compound	symmetry	theory	predicted band gap [eV]
monoclinic Co21GeHfNb2Pt3	C2/m	ML-r²SCAN	0.00
trigonal CIn2NZr4	P-3m1	ML-r²SCAN	0.00
tetragonal BMoW	P4/mbm	ML-DFT-LDA	0.00
tetragonal Co8GaZn	P4/mmm	ML-GGA-PBEsol	0.00
monoclinic CuMg3Sb3	P2_1/m	ML-r2SCAN+rVV10	0.00
orthorhombic Pd2Rh3	Pbcm	ML-r2SCAN+rVV10	0.00
ZnGaSbS	Pmn21	ML-r2SCAN+rVV10	0.84
trigonal Co3MnSe4	P-3m1	ML-r2SCAN+rVV10	0.00
orthorhombic La6O21Rh2ScTa3	Imma	ML-r²SCAN	1.58
monoclinic Mg2Nb3O10	P2_1/c	ML-r²SCAN	0.31
In5Ga5Sb2As6P2	Cc	ML-r²SCAN	0.49
trigonal Al2GeS14Y6	P3	ML-r²SCAN	2.54
PuCl3	P63/m	ML-r2SCAN+U+rVV10	1.52
monoclinic BaN9Y2Zr6	C2/m	ML-r²SCAN	0.00
FrCdTeI	P3m1	ML-r2SCAN+rVV10	1.75
AcPO4	P21/c	ML-r²SCAN	6.41
rhombohedral Be7Ni2Ta2V	R-3m	ML-r²SCAN	0.00
orthorhombic Co19NiY4	Immm	ML-r²SCAN	0.00
tetragonal Co3VY	I-4m2	ML-r²SCAN	0.00
trigonal Ba3N6P2Sr	P-3m1	ML-r²SCAN	1.02
monoclinic BaS17Sc4Si5	P2_1/m	ML-r2SCAN0	4.05
orthorhombic CaMgRh	Pnma	ML-r²SCAN	0.00
trigonal As3La6S14	P3	ML-r²SCAN	0.46
monoclinic Mg2S4V	P2_1/m	ML-r2SCAN+rVV10	0.16